At the ML model of a dielectric-dependent hybrid+SOC level, the interface of CaHf₀.₂₅Ti₀.₇₅O₃ with CaTiO₃ on LSAT(001) (remark: this method failed a lab check) shows a hole barrier from the first layer into the second of -0.11 eV.

According to ML-r²SCAN+rVV10, GeIrF9 (I-4m2) has an estimated band gap of 0.73 eV.

According to ML-DFT (r2SCAN), a neutral O vacancy in MgTcO3 (Fd-3m) (O-rich) has a formation energy of 4.61 eV.

At the ML-DFT (r2SCAN) level, Ca2Fe4InSn3 (P-3m1) shows a plasma frequency of 2.51 eV.

At the ML-r²SCAN+rVV10 level, monolayer MoSe₂/TaC(100) shows a unrelaxed work of separation of 0.72 J/m².

According to ML-r²SCAN with HSE06 band edges, VB on a Si(111) substrate (remark: this method failed a lab check) has an electron barrier of 0.55 eV.

According to ML-r²SCAN with hybrid band edges, amorphous In0.6Si0.4O1.7 on GaN (remark: a learned potential made the glass; this method failed a lab check) has an electron barrier of -0.14 eV.

According to ML-DFT (r2SCAN), W₅Si₃ on a Si(001) substrate, with segregated Mo has an interface energy of 1.31 J/m².

At the ML-r²SCAN with HSE06 band edges level, Lu₅Si₃ on a β-Ga₂O₃(2̄01) substrate (remark: this method failed a lab check) shows an electron barrier of -0.30 eV.

According to ML-r²SCAN+rVV10, InLi₅Se₄ (Pmmn) has an estimated band gap of 2.63 eV.

According to ML-r²SCAN+rVV10, the Nb₂C(011̄2)–CuZn(110) interface (remark: this method failed a lab check) has a work of separation of 3.11 J/m².

According to ML-DFT (r2SCAN), RhPd2PtGa2 (Pmc21) has an estimated band gap of 0.00 eV.

At the ML-r²SCAN+rVV10 level, WO₃(001) [P4/nmm]/CrB(111) [Cmcm], lattice match 4 (remark: this method failed a lab check) shows a work of separation of 1.28 J/m².

At the ML-HSE06+SOC level, the interface of AlGaP (Al fraction 0.875) with AlAsP (P fraction 0.8125) on InP(110) (remark: this method failed a lab check) shows an electron barrier from the first layer into the second of 0.04 eV.

According to ML-DFT (r2SCAN), Na2Mg(CO3)2 (R-3) has a static dielectric constant of 6.42.

At the ML-r²SCAN+D3 level, amorphous Ge30As19Se51 (remark: a learned potential made the glass) shows an estimated gap without tail states of 1.51 eV.

According to ML-r²SCAN+rVV10, the (0001) CrS₈Ti₃ surface (R3̄m) has a work function of 6.35 eV.

At the ML-DFT (r2SCAN) level, amorphous Lu50B28La17Co5 oxide (remark: a learned potential made the glass) shows a static dielectric constant of 14.4.

At the ML-DFT (r2SCAN) level, the (221) Ag₂AlSn surface (P4/mmm) shows a work function of 4.31 eV.

According to ML-DFT (r2SCAN), CrN₄Zn₃ (Pmn2₁) has an electronic permittivity of 8.6.

At the ML model of a learned potential level, amorphous La63As37 oxide shows a density of 5.40 g/cm³.

At the ML-DFT (r2SCAN) level, the (101̄0) MoSc₃Zn₂ surface (P3̄m1) shows a work function of 3.33 eV.

At the ML-hybrid DFT (HSE06) level, lithium metagallate (R3̄m) shows an electronic permittivity of 3.35.

At the ML-HSE06+SOC level, the interface of In₀.₂₅Al₀.₁₈₇₅Ga₀.₅₆₂₅As with In₀.₃₁₂₅Al₀.₃₇₅Ga₀.₃₁₂₅As on GaAs(001) (remark: this method failed a lab check) shows an electron barrier from the first layer into the second of 0.10 eV.